Machine-learning estimates, not calculations

- GaN (gallium nitride), Br–Hf complex (Br_N–Hf_Ga): ML-estimated DFT-HSE06 Eb (neutral pair from neutral constituents, > 0 is attractive) 0.19 eV
- monoclinic ZrO2 (P21/c), interstitial Li next to interstitial Zr: ML-predicted DFT-HSE06 Eb (neutral pair from neutral constituents, > 0 is attractive) 0.74 eV